# Estimates from a network trained on simulations for real and hypothetical materials (not simulated directly)

With ML-r2SCAN+rVV10 with HSE06 band edges, we obtain for Ag(111) on LiCl(001) (rock salt structure) an electron barrier of 3.91 eV.

With ML-r2SCAN+rVV10 with HSE06 band edges, we obtain for the Ag (111)/Cu2O (111) interface an electron barrier of 0.97 eV.